Calculated results with some random noise added

Within approximate HSE06 hybrid DFT, the scandium-copper pair ($\mathrm{Sc_{Hf}}$–$\mathrm{Cu_{i}}$) in monoclinic hafnium oxide [P2$_{1}$/c] is found to have a transition level above valence band (0/-2) of 4.36 eV. Within approximate HSE06 hybrid DFT, the fluorine-vacancy pair (FO–VAl) in theta-alumina [C2/m] is found to have a transition level above valence band (+1/0) of 0.6 eV.